Output of a DFT surrogate:

Ge2HgO6Se (space group P-1, No. 2) was studied in ML-r2SCAN, where its incompressibility equals 40 GPa.

Y3Ca2Si4 (space group I4/mmm, No. 139) was studied in ML-r2SCAN, where its enthalpy of formation equals -0.7 eV atom⁻¹.